Values estimated by a neural network for known or invented materials

Q: What does ML-r²SCAN give for ScF3 (space group Pm-3m)?
A: The static k value is 7.4.

Q: What does ML-HSE06 with spin–orbit coupling give for a Si0.5Ge0.5/germanium heterostructure, coherently strained to (110)-oriented Al0.6875Ga0.3125P0.625Sb0.375 (remark: this method failed a lab check)?
A: The valence band offset ΔEv (positive if lower in Ge) is -0.31 eV.

Q: What does ML-r²SCAN give for the RuZn3/beryllium telluride (001) metal-semiconductor junction?
A: The interfacial energy σ is 0.83 J/m2.

Task: estimate the ML-r²SCAN result for Tb2RhGa3 (space group P63/mmc).
Answer: G-modulus 61 GPa

Task: estimate the ML-HSE06 with spin–orbit coupling result for a Si0.75Ge0.25/Si0.625Ge0.375 heterostructure, coherently strained to (110)-oriented AlAs0.25P0.75 (remark: this method failed a lab check).
Answer: valence band offset ΔEv (positive if lower in Si0.625Ge0.375) -0.11 eV

Task: estimate the ML-r²SCAN result for Mg3CoAl3Ge2 (space group P-62m).
Answer: G-modulus 47.5 GPa

Q: What does ML-r²SCAN+rVV10 give for glassy B2O3-Sc2O3 (molar ratio 76:24) (remark: a learned potential made the glass)?
A: The mass density is 2.46 g/cm3.

Q: What does ML-r²SCAN+rVV10 give for K3SbO (space group P-1)?
A: The hole effective mass is 3.5 m0.

Task: estimate the ML-r²SCAN+rVV10 with HSE06 band edges result for cubic MgPd (100)/rhombohedral alumina (0001) (remark: this method failed a lab check).
Answer: ΦBn 3.99 eV

Task: estimate the ML-r²SCAN+rVV10 result for the (001) surface of C12H10Cl3N2Bi (space group P-1) (from the bulk band edges).
Answer: VBM depth below vacuum 6.39 eV

Task: estimate the ML-r²SCAN result for Pt2As(0001) surface (space group P63/mmc).
Answer: γ_surf 0.97 J/m2

Q: What does ML-GGA-PBEsol give for Ta4GaC3 (space group P63/mmc)?
A: The estimated Eg is 0.00 eV.

Q: What does an ML model of the study of a defect (r²SCAN, against HSE06's band edges, with one trapped carrier's self-interaction removed) give for an aluminum-for-zinc substitution (Al_Zn) in sphalerite ZnTe (remark: further charges may be stable)?
A: The defect formation energy E_f (EF at midgap, most favorable chemical potentials) is 0.30 eV.

Task: estimate the ML-HSE result for interstitial Cu in BaF2 (space group Fm-3m) (remark: further charges may be stable).
Answer: ε(+/0) − Ev 6.24 eV

Task: estimate the ML-r²SCAN+rVV10 with HSE06 band edges result for strontium fluoride (110) (fluorite structure) covered by zinc (0001).
Answer: ΦBn 3.69 eV

Task: estimate the ML-HSE06 with spin–orbit coupling result for HgSe/CdSe0.6875Te0.3125 on ZnTe(001) (remark: this method failed a lab check).
Answer: valence band offset ΔEv (positive if lower in CdSe0.6875Te0.3125) 0.06 eV